A fitted model's guesses for known or invented materials.

Ag16B15LuSe32 [P3m1] | ML-r²SCAN with spin–orbit coupling | r2SCAN E_g w/ SOC 1.51 eV